Q: What does ML-r2SCAN meta-GGA give for Rh3Ir3Sn4Ta3Tb3Li4 (Immm, #71)?
A: The volume-specific absorption cross-section σ_abs/V of a small sphere in H₂O (400–700 nm) is 11.1 μm²/μm³.

Q: What does ML-r2SCAN+rVV10 give for Sn3Ag2ZrCa3Cl18 (R-3, #148)?
A: The electron m* (∥ c) is 6.3 m₀.

Q: What does ML-r2SCAN+rVV10 give for orthorhombic ZnO2H2(001) grown on orthorhombic GeS(001), fit 3?
A: The interface dipole (ID) is 0.33 eV.

Task: estimate the ML-r2SCAN and HSE06 result for Ta4TiSr3O15 (P6_3/m, #176).
Answer: optical refractive index 2.02

Task: estimate the ML-r2SCAN+U result for NiCs2F4 (I4/mmm, #139).
Answer: magnon bandwidth W 33 meV

Q: What does ML-r2SCAN meta-GGA give for U2GaRu5Zr2 (Pmmm, #47)?
A: The energy of the lowest-lying plasmon is 14.3 eV.

Task: estimate the ML-r2SCAN meta-GGA result for PtTc2V (P4/mmm, #123).
Answer: elastic constant C12 222 GPa

Task: estimate the ML-r2SCAN+rVV10 result for CuBaSiTe2Se (Cmcm, #63).
Answer: mass density 5.46 g/cm^3

Q: What does ML-r2SCAN+U give for Ru3Sr2O8 (C2/m, #12)?
A: The largest atomic magnetic moment is 1.23 Bohr magnetons.

Q: What does ML-r2SCAN+rVV10 give for In2CaTe4 (I-42m, #121)?
A: The cohesive energy per atom is 3.24 eV per atom.

Q: What does ML-r2SCAN with HSE06 band edges give for a protactinium-for-zinc substitution (Pa_Zn) in BeZnSe2 (I-42d, #122) (in the growth that favours it most) (remark: further charges may be stable)?
A: The formation energy E_f of the defect with charge +1 for a Fermi level at the top of the valence band is 1.01 eV.

Task: estimate the ML-r2SCAN meta-GGA result for HfFeRuSi (F-43m) (at 300 K).
Answer: median lifetime of the phonons responsible for heat conduction 13.4 ps

Q: What does ML-r2SCAN meta-GGA give for Ir2CrSr2 (Immm, #71)?
A: The highest spin moment in any atom-centred sphere is 2.94 Bohr magnetons.

Task: estimate the ML-r2SCAN meta-GGA result for NiCoAg4Sb2 (Pm, #6).
Answer: longitudinal wave velocity 3.75 km s⁻¹

Q: What does ML-HSE06 + SOC give for the GaAsP (P fraction 0.25)/AlGaAs (Al fraction 0.1875) heterojunction, pseudomorphic on GaAs(001)?
A: The predicted bandgap of the first layer is 1.51 eV.

Q: What does ML-r2SCAN+rVV10 give for monoclinic Pd7Se2(10-1) grown on cubic AuZn(111)?
A: The work function difference (film minus the substrate) is 0.42 eV.